ML estimates for known or invented materials (not calculations):

* Rh2P on Ga2AsP(001): ML-r²SCAN with HSE06 band edges (remark: this method failed a lab check) electron barrier 1.05 eV
* tetragonal Zn2GeSnP4(100) surface (I-4, tetragonal): an ML model of the study of adsorption in HSE06+D4 (starting from r²SCAN's structures) adsorption energy of H2O by HSE06+D4 -0.73 eV
* Mg(10-10) contact to 1L SnO: ML-r²SCAN+rVV10 unrelaxed work of separation 0.37 J/m²
* monoclinic Ba2Ga2Bi2As (C2/m, monoclinic): ML-r²SCAN+rVV10 plasma frequency 3.51 eV
* Pd8Cu4Pb (I4/mmm), (001) surface: ML-r²SCAN work function 4.58 eV
* YInS3 (P21/m): ML-r²SCAN+rVV10 hole mass 1.28 m_e
* triclinic HfGeBr4Cl2 (P1, triclinic): ML-r²SCAN predicted band gap 3.31 eV
* triclinic PdRhO4 (P-1, triclinic): ML-r²SCAN (remark: without LO-TO splitting) highest zone-center phonon frequency 676 cm-1
* CdZnSeS (R3m): ML-r²SCAN predicted band gap 1.42 eV
* Rb2PtCl6(111) covered by RbYS2(0001), coincidence cell 2: ML-r²SCAN+rVV10 (remark: this method failed a lab check) work of separation 0.40 J/m²
* Ba2Mg2Co15 (R-3m), (10-11) surface: ML-r²SCAN work function 2.71 eV
* Tl4SbAs2P (R3): ML-r²SCAN and r²SCAN+rVV10 electronic permittivity 19.1
* TlBiS2(10-14) on top of WS2(0001): ML-r²SCAN+rVV10 with HSE06 band edges valence offset (film less substrate) 0.74 eV
* amorphous lanthanum aluminum silicon strontium oxide (La0.56Al0.21Si0.17Sr0.06O1.555): ML-r²SCAN (remark: a learned potential made the glass) formation energy -3.45 eV/atom
* trigonal BaMg5As4 (P-3m1, trigonal), Ba-site K: ML-DD-RSH-CAM (remark: further charges may be stable) transition level above valence band (0/-1) 0.00 eV
* hexagonal Lu5Tl3 (P63/mcm, hexagonal): ML-LDA bulk modulus 69 GPa